Machine-learning estimates, not calculations

TaVO5 (100) [Pnma] deposited on germanium monosulfide (100) [Pnma] was studied in estimated r²SCAN+rVV10, where its ideal work of separation (W_sep) equals 0.18 J/m^2.

Al5C3N (0001) [P6_3/mmc] deposited on sodium yttrium sulfide (0001) [R-3m] was studied in estimated r²SCAN+rVV10, where its ideal work of separation (W_sep) equals 0.35 J/m^2.

Within estimated r²SCAN+rVV10, Ti6O (10-10) [P-31c] deposited on indium monotelluride (100) [Fm-3m] is found to have an ideal work of separation (W_sep) of 2.41 J/m^2.

Pm-3m Ti3AlC(111) on Pm-3m PrB6(111) was studied in estimated r²SCAN+rVV10, where its ideal work of separation (W_sep) equals 3.92 J/m^2.

Within estimated r²SCAN+rVV10, Nb5Te4 (110) [I4/m] deposited on cesium hexachloroplumbate(IV) (100) [Fm-3m] (remark: this method failed a lab check: work of separation) is found to have an ideal work of separation (W_sep) of 0.36 J/m^2.

ZnO2H2 (010) [P2_12_12_1] deposited on alumina (0001) [R-3c] was studied in estimated r²SCAN+rVV10, where its ideal work of separation (W_sep) equals 2.09 J/m^2.

I41/amd Mo2N(100) on Fm-3m LaS(100) was studied in estimated r²SCAN+rVV10, where its ideal work of separation (W_sep) equals 1.69 J/m^2.

Within estimated r²SCAN+rVV10, silicon ditelluride (10-10) [P-3m1] deposited on tungsten (110) [Im-3m] is found to have an ideal work of separation (W_sep) of 2.73 J/m^2.

C2/m Pt3Si(11-1) on Fm-3m Ba2MgWO6(111) was studied in estimated r²SCAN+rVV10 (remark: this method failed a lab check: work of separation), where its ideal work of separation (W_sep) equals 1.42 J/m^2.

PrHg (110) [Pm-3m] deposited on ScPt (110) [Pm-3m] was studied in estimated r²SCAN+rVV10, where its ideal work of separation (W_sep) equals 1.96 J/m^2.

Within estimated r²SCAN+rVV10, titanium trisulfide (10-1) [P2_1/m] deposited on hafnium oxide (101) [P4_2/nmc] is found to have an ideal work of separation (W_sep) of 0.61 J/m^2.

Within estimated r²SCAN+rVV10, Ti3O (0001) [P-31c] deposited on Cu2SnTe3 (010) [Imm2] is found to have an ideal work of separation (W_sep) of 2.49 J/m^2.

Fm-3m Ir(100) on Pm-3m CsCl(110) was studied in estimated r²SCAN+rVV10 (remark: this method failed a lab check: work of separation), where its ideal work of separation (W_sep) equals 0.63 J/m^2.

Ta3Al2C (100) [P4_132] deposited on HfSiS (001) [P4/nmm] was studied in estimated r²SCAN+rVV10, where its ideal work of separation (W_sep) equals 1.6 J/m^2.

P63/mmc Ti3Al(20-21) on P63/mmc Pt2B(0001) was studied in estimated r²SCAN+rVV10, where its ideal work of separation (W_sep) equals 5.02 J/m^2.

V3B4 (001) [Immm] deposited on gallium germanium telluride (0001) [R-3m] was studied in estimated r²SCAN+rVV10 (remark: this method failed a lab check: work of separation), where its ideal work of separation (W_sep) equals 1.55 J/m^2.

dihafnium sulfide (10-12) [P6_3/mmc] deposited on Ti3B4 (001) [Immm] was studied in estimated r²SCAN+rVV10, where its ideal work of separation (W_sep) equals 2.99 J/m^2.

Within estimated r²SCAN+rVV10, Pm-3m Pd3Sn(100) on P42/mnm IrO2(100) is found to have an ideal work of separation (W_sep) of 2.18 J/m^2.

CuBS2 (101) [I-42d] deposited on lutetium pyrosilicate (110) [C2/m] was studied in estimated r²SCAN+rVV10, where its ideal work of separation (W_sep) equals 0.99 J/m^2.

Fm-3m Co2MnGe(110) on P63/mmc Ti(10-10) was studied in estimated r²SCAN+rVV10, where its ideal work of separation (W_sep) equals 4.6 J/m^2.

lutetium tantalate (010) [P2/c] deposited on silver pertechnetate (112) [I4_1/a] was studied in estimated r²SCAN+rVV10, where its ideal work of separation (W_sep) equals 0.71 J/m^2.

Within estimated r²SCAN+rVV10, C2/c Cu6Sn5(001) on Pm-3m LaMg(110) is found to have an ideal work of separation (W_sep) of 2.21 J/m^2.

Within estimated r²SCAN+rVV10, lithium antimonide (110) [Fm-3m] deposited on indium monosulfide (100) [Pnnm] is found to have an ideal work of separation (W_sep) of 0.77 J/m^2.

Within estimated r²SCAN+rVV10, Pnma Sr3GeO(100) on Pm-3m ScF3(110) is found to have an ideal work of separation (W_sep) of 0.76 J/m^2.